Surrogate-model predictions for known or invented materials (not simulated directly)

Task: estimate the ML-DFT (r2SCAN) result for LiSmSn2 (Cmcm).
Answer: absorption of a small sphere in water (400 to 700 nm) 13.8 μm²/μm³